Surrogate-model predictions

surrogate r2SCAN gives the W–vacancy pair moving on the Ga sublattice in gallia [C2/m] (β-phase, doubly negative) a migration barrier of 2.97 eV.

ML-r2SCAN predicts that W migration by the interstitial mechanism in GaAs [F-43m] (zinc-blende, charge +1) has a migration barrier of 1.11 eV.

ML-r2SCAN predicts that Ru diffusing interstitially in zirconium oxide [P4_2/nmc] (tetragonal, singly positive) has a migration barrier of 1.87 eV.

ML-estimated HSE06 gives Pd diffusing interstitially in germanium oxide [P4_2/mnm] (rutile, singly positive) a migration barrier of 0.43 eV.

surrogate r2SCAN gives the F–vacancy pair moving on the Si sublattice in elemental silicon (net charge 0) a migration barrier of 2.25 eV.

surrogate HSE06 predicts that Mo migration by the interstitial mechanism in Al2O3 [C2/m] (θ-phase, charge +4) has a migration barrier of 1.77 eV.

ML-HSE06 predicts that Pd diffusing interstitially in scandium(III) oxide [Ia-3] (bixbyite, singly positive) has a migration barrier of 1.21 eV.

ML-predicted r2SCAN predicts that the As–vacancy pair moving on the Zn sublattice in zinc telluride (singly positive) has a migration barrier of 1.91 eV.

ML-predicted r2SCAN predicts that Ti diffusing interstitially in gallium(III) antimonide (singly positive) has a migration barrier of 1.32 eV.

ML-estimated HSE06 gives the S–vacancy pair moving on the F sublattice in calcium difluoride [Fm-3m] (fluorite-type, net charge 0) a migration barrier of 1.84 eV.

estimated r2SCAN gives Fe migration by the vacancy mechanism in SiC [P63mc] (4H, on C's site, paired with a vacancy of C, charge -1) a migration barrier of 3.79 eV.

estimated r2SCAN gives the Br–vacancy pair moving on the O sublattice in stannic oxide [P4_2/mnm] (rutile, triply positive) a migration barrier of 2.25 eV.